Surrogate-model predictions

- HfO2 (Pca21), Ti at a site normally held by Hf as a nearest neighbour of interstitial Na: ML-predicted HSE06 (remark: shallow levels aren't counted) position of the +1/0 level above the VBM 3.44 eV
- SiC, interstitial I, q = +1, 4H: ML-predicted HSE06 energy barrier for diffusion (excluding formation) 1.96 eV